Surrogate-model predictions

crystal; space group; system; theory; result
In2O3; -; Ge_int [0], bixbyite; ML-predicted r2SCAN; activation energy for migration 1.08 eV
GaAs; F-43m; vacancy-mediated Fe_Ga (V_Ga partner) with charge -5, zinc-blende; ML-predicted r2SCAN; migration barrier 1.9 eV
α-quartz SiO2; -; Nb in interstitial configuration, q = +1; ML-HSE06; migration barrier 1.11 eV
Al2O3; -; vacancy-assisted Li on Al sites (with V_Al) in the -5 charge state, θ-phase; ML-HSE06; long-range migration barrier 2.21 eV
SiC; F-43m; vacancy-mediated S_Si (V_Si partner) in the -1 charge state, 3C; surrogate r2SCAN; diffusion barrier 4.17 eV
SiGe; F-43m; Pd in interstitial configuration with charge +2, ordered zinc-blende; ML-predicted r2SCAN; migration barrier 0.6 eV
GaP; -; interstitial Ge [+2], zinc-blende; surrogate r2SCAN; migration energy 1.34 eV
Ga2O3; C2/m; interstitial Sr atoms carrying total charge +2, β-phase; surrogate HSE06; kinetic barrier to long-range diffusion 0.83 eV
MgO; -; Fe in interstitial configuration carrying total charge +3, rock-salt; ML-r2SCAN; migration barrier 0.88 eV
wurtzite BeO; -; mobile interstitial Pd in the +2 charge state; surrogate r2SCAN; diffusion barrier 1.26 eV
AlN; -; Si interstitial in the -2 charge state, wurtzite; ML-estimated r2SCAN; rate-limiting migration barrier 1.48 eV
TaC; Fm-3m; Ba_C–V_C complex, rock-salt; surrogate r2SCAN; long-range migration barrier 4.25 eV
ZrO2; -; N interstitial in charge state -1, monoclinic; surrogate r2SCAN; migration barrier 1.96 eV
bulk 2H-MoS2; -; Lu in interstitial configuration carrying total charge +1; ML-estimated HSE06; migration barrier 1.52 eV
Sc2O3; -; +1 state of substitutional Br on the O sublattice diffusing with a O vacancy, bixbyite; surrogate r2SCAN; rate-limiting migration barrier 2.76 eV
BN; P63/mmc; I interstitial [+3], hexagonal; ML-r2SCAN; migration barrier 0.72 eV
C; Fd-3m; migration of interstitial Ba, diamond-cubic, charge +2; estimated r2SCAN; migration barrier 2.97 eV
anatase TiO2; -; Fe(i)(0); ML-predicted HSE06; diffusion barrier 0.74 eV
YF3; -; Au_i [+3], orthorhombic; ML-r2SCAN; migration barrier 2.07 eV
rhombohedral LiTaO3; -; S_O–V_O complex [+2]; ML-estimated r2SCAN; energy barrier for diffusion (excluding formation) 2.03 eV
LaAlO3; -; diffusing Se interstitials in charge state 0, rhombohedral; ML-HSE06; rate-limiting migration barrier 1.24 eV
TaN; P-6m2; vacancy-mediated Al diffusion, WC-type, on N's site, paired with a vacancy of N; surrogate r2SCAN; activation energy for migration 5.13 eV
HfO2; Pca21; mobile interstitial Fe [+3], polar orthorhombic; surrogate HSE06; diffusion barrier 3.12 eV
YOF; -; B(i)^+1, rhombohedral; ML-HSE06; rate-limiting migration barrier 1.11 eV